Estimated by a model fitted to DFT

crystal & method & remark & result \\
\hline
Fm-3m HfC(100) on I-4 Cu2ZnSnS4(001) & ML-predicted r2SCAN+rVV10 & this method failed a lab check: work of separation & interface separation energy 1.4 J/m^2 \\
Ag3Sn(100) covered by NiTe2(0001) & ML-predicted r2SCAN+rVV10 & - & interface separation energy 0.9 J/m^2 \\
DyCl3(001) covered by Mo2C(101) & ML-predicted r2SCAN+rVV10 & this method failed a lab check: work of separation & interface separation energy 1 J/m^2 \\
Pa-3 PdSb2(110) on F-43m BP(110) & ML-predicted r2SCAN+rVV10 & this method failed a lab check: work of separation & interface separation energy 1.9 J/m^2 \\
HoTl(100) covered by NbSb2(20-1) & ML-predicted r2SCAN+rVV10 & - & interface separation energy 2.5 J/m^2 \\
SrPd2(111) covered by TiGe2(001) & ML-predicted r2SCAN+rVV10 & - & interface separation energy 2.1 J/m^2 \\
Fd-3m HfMo2(100) on P4/mmm CoPt(100) & ML-predicted r2SCAN+rVV10 & - & interface separation energy 4.9 J/m^2 \\
Si(110) covered by rhombohedral LaAlO3(11-20) & ML-predicted r2SCAN+rVV10 & - & interface separation energy 2 J/m^2 \\
Pm-3m CoAl(110) on Pm-3m LuMg(100) & ML-predicted r2SCAN+rVV10 & - & interface separation energy 3.3 J/m^2 \\
WO3(001) covered by W2B(001) & ML-predicted r2SCAN+rVV10 & this method failed a lab check: work of separation & interface separation energy 2 J/m^2 \\
CaPtF6(11-20) covered by Pd3Sn(111) & ML-predicted r2SCAN+rVV10 & this method failed a lab check: work of separation & interface separation energy 0.8 J/m^2 \\
ZrC(100) covered by ThN(100) & ML-predicted r2SCAN+rVV10 & - & interface separation energy 1.9 J/m^2 \\
BaSiO3(001) covered by BaAg5(10-10) & ML-predicted r2SCAN+rVV10 & this method failed a lab check: work of separation & interface separation energy 1 J/m^2 \\
CaZrO3(010) covered by Sb2Se3(100) & ML-predicted r2SCAN+rVV10 & - & interface separation energy 0.5 J/m^2 \\
CaAg(010) covered by ZrRh3(100) & ML-predicted r2SCAN+rVV10 & - & interface separation energy 2.7 J/m^2 \\
Zr3Te(100) covered by fcc Co(110) & ML-predicted r2SCAN+rVV10 & - & interface separation energy 3.4 J/m^2 \\
Pm-3m TbHg(110) on R-3m Ca2AsI(10-14) & ML-predicted r2SCAN+rVV10 & this method failed a lab check: work of separation & interface separation energy 1 J/m^2 \\
rhombohedral GeTe(11-20) covered by cubic CdSe(110) & ML-predicted r2SCAN+rVV10 & - & interface separation energy 0.7 J/m^2 \\
ScB2(0001) covered by PrCd(111) & ML-predicted r2SCAN+rVV10 & - & interface separation energy 3.9 J/m^2 \\
YPO4(110) covered by TaB2(10-11) & ML-predicted r2SCAN+rVV10 & this method failed a lab check: work of separation & interface separation energy 0.7 J/m^2 \\
Cr(110)/Ca-terminated CaSnO3(010) stack & ML-predicted r2SCAN+rVV10 & this method failed a lab check: a work of adhesion's change between two substrates & work of interfacial separation per unit area 1.5 J/m^2 \\
Ba2OTe(001) covered by Bi4Se3(0001) & ML-predicted r2SCAN+rVV10 & this method failed a lab check: work of separation & interface separation energy 0.4 J/m^2 \\
Cr(111) covered by cubic TaN(100) & ML-predicted r2SCAN+rVV10 & - & interface separation energy 2.7 J/m^2 \\
MgAl2C2(0001) covered by Pt(111) & ML-predicted r2SCAN+rVV10 & this method failed a lab check: work of separation & interface separation energy 3.1 J/m^2 \\